Properties predicted by machine learning for real and hypothetical materials (not simulated directly).

When amorphous SiO2/HfO2 with an oxide layer of 75% Mo and 25% Al is calculated with ML-r2SCAN meta-GGA (remark: a learned potential made the glass; this method failed a lab check; the HfO2 is largely crystalline), the ΔVt is -0.076 V.
We ran ML-r²SCAN+rVV10 on W(110) on a BaF2(111) substrate (remark: this method failed a lab check) and found that its interface separation energy is 0.69 J/m^2.
We ran ML-r2SCAN meta-GGA on a neutral Ta vacancy in Ta4Nb5In (P4/mmm) (Ta-rich) and found that its formation energy is 2.56 eV.
When Bi4La2Ni (P-4m2, #115) is calculated with ML-r²SCAN+rVV10, the formation energy from the elements is -0.74 eV per atom.
We ran ML-r2SCAN meta-GGA on Rb3PaO4 (Cmmm) (remark: without LO-TO splitting) and found that its maximum zone-center phonon frequency (no LO-TO splitting) is 603 cm⁻¹.
When migration of the arsenic interstitial in As4S3 (R-3m, #166) (path: the easiest) is calculated with ML-r²SCAN+rVV10 on a learned potential's paths, the diffusion energy barrier is 0.57 eV.
We ran ML-r²SCAN with hybrid band edges on a film of a-Zr0.9La0.1O1.95 on ML MoS2 (remark: a learned potential made the glass; this method failed a lab check) and found that its conduction band offset Ec(Zr0.9La0.1O1.95) − Ec(MoS2) is 2.19 eV.
When V_O^0 in Gd2O2Se (I4/mmm, #139) (μ_O at the O-rich limit) is calculated with ML-r2SCAN meta-GGA, the formation energy is 6.72 eV.
When a (001) slab of Al2GeLi2O8Ti (I-42m, #121) is calculated with ML-r2SCAN meta-GGA, the γ_surf is 1.32 J/m^2.
We ran ML-r2SCAN meta-GGA on Ti3VSnB5 (Cm) and found that its bare plasma frequency ωpl is 2.91 eV.
We ran ML-r²SCAN+rVV10 with HSE06 band edges on Sc(0001) on a baddeleyite-structured ZrO2(−111) substrate and found that its n-type Schottky barrier height is 0.86 eV.
When amorphous TiGaTe (atomic ratio Ti:Ga:Te = 40:17:43) is calculated with ML-r²SCAN+rVV10 (remark: a learned potential made the glass), the mass density (ρ) is 5.36 g/cm3.
When a (010) slab of CaF5Ti (P2_1/c, #14) is calculated with an ML model of the study of adsorption in HSE06+D4 (starting from r²SCAN+rVV10's structures), the energy of adsorption of CO from the D4-corrected HSE06 hybrid functional is -0.50 eV.
When the cubic TiN(100)/monoclinic AlNbO4(110) contact is calculated with ML-r²SCAN+rVV10 with HSE06 band edges (remark: this method failed a lab check), the n-type Schottky barrier height is 0.67 eV.
When AuCuSc2 (Amm2, #38) is calculated with ML-r2SCAN meta-GGA, the bare plasma frequency ωpl is 3.69 eV.
We ran ML-r2SCAN meta-GGA on CsGaO2 (Fd-3m, #227) and found that its optical permittivity ε_opt is 3.27.
We ran ML-r²SCAN+rVV10 on Cu6PdPt4Au2S9 (P-1) and found that its isotopically pure average lattice thermal conductivity at 300 K (r2SCAN, BTE) is 3.7 W/mK.
We ran ML-r²SCAN with HSE06 band edges on the ReSi/β-Ga2O3(100) contact (remark: this method failed a lab check) and found that its n-type Schottky barrier height is 0.31 eV.
We ran ML-r2SCAN meta-GGA on Ag7Dy7Si2Sn7Y (P2_1/c, #14) and found that its G-modulus is 46.2 GPa.
When V_As in As2S3 (P2_1/c, #14) (at the chemical potential limit most favorable to the defect) is calculated with ML-r²SCAN+rVV10 with HSE06 band edges (remark: further charges may be stable), the defect formation energy at mid-gap is 1.20 eV.
We ran ML-r2SCAN meta-GGA on Na3O4P (P-43n, #218) and found that its ε∞ (r2SCAN) is 2.21.
When Ni(001) on a Na2O(111) substrate is calculated with ML-r²SCAN+rVV10 (remark: this method failed a lab check), the interface separation energy is 0.64 J/m^2.
When Cu and Sn on each other's sites in Cu3Sn (Pmmn, #59) (charge: 0) is calculated with ML-r2SCAN meta-GGA, the total energy change on exchanging the positions of two nearby atoms is 1.08 eV.
We ran ML-r²SCAN+U on a (001) slab of Fe2GeO5 (P-1, #2) (from the bulk band edges) and found that its ionization energy is 7.14 eV.
We ran ML-r2SCAN meta-GGA on MoGa2O6 (C2) and found that its mh* is 5.0 mₑ.
We ran ML-HSEsol on AgAtClI (Cc, #9) (remark: without LO-TO splitting) and found that its maximum zone-center phonon frequency (no LO-TO splitting) is 229 cm⁻¹.
When Pd(001) on an Y2Si2O7(111) substrate is calculated with ML-r²SCAN+rVV10 with HSE06 band edges, the n-type Schottky barrier height is 3.08 eV.
When the Sc2Pt/Si(001) contact, with Mg segregation is calculated with ML-r2SCAN meta-GGA, the γ_int is 0.22 J/m^2.
When a (101) slab of As3BiPd4 (Imm2, #44) is calculated with ML-r2SCAN meta-GGA, the γ_surf is 0.71 J/m^2.
When F on O's site in Gd3Hf2Fe2RuO14 (P-6m2) (in the growth that favours it most) is calculated with ML-r²SCAN with HSE06 band edges (remark: further charges may be stable), the defect formation energy at mid-gap is -0.29 eV.
We ran ML-r²SCAN+rVV10 on a (001) slab of Br2ClCs4H (P2/m, #10) (from the bulk band edges) and found that its ionization energy is 4.27 eV.
We ran an ML model of the study of adsorption in HSE06+D4 (starting from r²SCAN's structures) on a (111) slab of BeMoO4 (P4/n, #85) and found that its energy of adsorption of CO from the D4-corrected HSE06 hybrid functional is -0.51 eV.